Estimates only: a machine-learned model predicted what each named method would give, and no value below is a calculation or measurement. Some random noise has been added.

ML-r2SCAN puts the bulk-to-interface segregation energy for a substitutional Bi atom at the interface between Sb and SiGe(001) (remark: an idealized interface) at -1.1 eV.
ML-HSE06 predicts the total binding energy (energy released on assembling the neutral cluster from isolated neutral defects) for a cluster of two Be and two Se substituted next to a vacancy in Si to be about 9.03 eV.
At the ML-HSE06 level, the binding energy (drop in energy from two distant neutral defects to one neutral pair) for a complex of the Bi-on-O substitution and Al substituting for La at nearest-neighbour separation in La2O3 is 1.5 eV.
Going by ML-r2SCAN, the interface segregation energy (lowest-energy interface site minus semiconductor bulk site) for an interstitial Ru atom at the plane of contact between ZrGe2 (C49) and Ge(001) (remark: an idealized interface) should be about -3.39 eV.
The ML-HSE06 neutral complex binding energy for a pair of adjacent defects in Si comprising the Hf interstitial and one La atom in place of a host Si atom is 2.6 eV.
For the solute segregation energy (energy with the dopant at its preferred interface site less that with it in the semiconductor) for an extra C atom between lattice sites at the interface between Au and Si(110) (remark: an idealized interface), the ML-r2SCAN value is -1.6 eV.
Going by ML-HSE06, the total association energy (energy released when the vacancy and all dopants come together, all species neutral) for a monovacancy with one P and two N substituted in its first shell in germanium should be about 5.1 eV.
Entry for B-ended VB2(0001) (aluminium diboride structure) covered first with 9.0e14 N atoms per square centimetre and then with Ba(110) (remark: not checked against measurements): ML-r2SCAN interfacial work of separation (both surfaces relaxed, impurity retained by the one that binds it more strongly) = 1.7 J/m2.
Q: What is the ML-HSE06 pair stabilization energy (energy saved by combining two neutral defects into a neutral complex) for substitutional Mo on the Sc site in the first coordination shell of the Sb-on-Sc substitution in Sc2O3? A: 0.7 eV.
For the best-site segregation energy (interface minus semiconductor interior) of the Na interstitial at the interface of Si(111) with an overlayer of Zr5Si3 (Mn5Si3 type) (remark: an idealized interface), ML-r2SCAN yields -0.7 eV.
The ML-r2SCAN result for the segregation energy per dopant atom of a single Ru interstitial at the interface that SiGe(001) forms with Sr5Si3 (remark: an idealized interface) is -0.95 eV.
At the ML-r2SCAN level, the relaxed work of separation for the Pt(001)/monoclinic tungsten trioxide-type WO3(001) stack with N at 1/4 monolayer coverage between the layers (remark: not checked against measurements) is 0.18 J/m2.
ML-HSE06 pairwise binding energy for a substitutional Ti atom paired with an interstitial Nb atom at nearest-neighbour distance in silicon (remark: all defects neutral): about 1.41 eV.
Method: ML-r2SCAN; property: bulk-to-interface transfer energy (dopant energy at the best interface site minus that in the semiconductor); structure: Ti at an interstitial site at the plane of contact between PtIn2 (relaxed from COD 9009697) and Si(111) (remark: an idealized interface); value: -1.71 eV.
Density functional theory with ML-r2SCAN puts the interface segregation energy (lowest-energy interface site minus semiconductor bulk site) for substitutional C in the interfacial region of Er5Si3/Si(111) (remark: an idealized interface) at about -0.6 eV.
Property: interfacial work of separation; system: the Sb(0001)/Re-ended rhenium diboride-type ReB2(0001) interface with 2.00 ML of N (remark: this method has passed no lab check, and failed one on pairs that react); ML-r2SCAN+rVV10 value: 0.5 J/m2.
